Approximate values from a learned model for materials that may not exist.

We ran ML-DFT-r2SCAN on the V3Nb/a-Al2O3 interface (remark: a learned potential made the glass; this method failed a lab check) and found that its effective work function is 3.83 eV.

When Ni at the vanadium position (Ni_V) in columbite-type V2ZnO6 is calculated with ML-DFT-HSE06 (remark: further charges may be stable), the ε(+/0) − Ev is 0.68 eV.

When melt-quenched amorphous silicon tantalum oxynitride (Si0.75Ta0.25O1.708N0.278) is calculated with ML-DFT-r2SCAN (remark: a learned potential made the glass), the form. energy is -2.59 eV/atom.

When the Ti3AlC2/α-Ga2O3 (11-20) contact is calculated with ML-DFT-r2SCAN, the areal energy density of the interface is -5.02 J/m².

When the Zr5Ge3 (10-10) surface [No. 193] is calculated with ML-DFT-r2SCAN, the γ_surf is 1.95 J/m².

We ran ML-DFT-r2SCAN on Ti3Au4Sn4 [I-42m] and found that its compression modulus is 104 GPa.

When Bi6Sn3Ag3Hf2Se17 [No. 25] is calculated with ML-r²SCAN+rVV10, the E_form is -0.56 eV/atom.

When melt-quenched amorphous Mg0.5Si0.26Al0.24Ox is calculated with ML-DFT-HSE06 (remark: a learned potential made the glass), the estimated Eg including tail states is 5.10 eV.

We ran ML-DFT-r2SCAN on amorphous SiO2/HfO2 with an oxide layer of 75% Dy and 25% Nd (remark: a learned potential made the glass; this method failed a lab check; the HfO2 is largely crystalline) and found that its ΔVt is -0.440 V.

We ran ML-DFT-HSE06 on WIn3O6 [No. 148] and found that its estimated band gap Eg is 0.26 eV.

We ran ML-DFT-r2SCAN on MoIr2Ga8 [Immm] and found that its compression modulus is 145 GPa.

We ran ML-DFT-r2SCAN on a-Nb0.53Ni0.45Mo0.02 (remark: a learned potential made the glass) and found that its energy of formation from the elements is -0.02 eV/atom.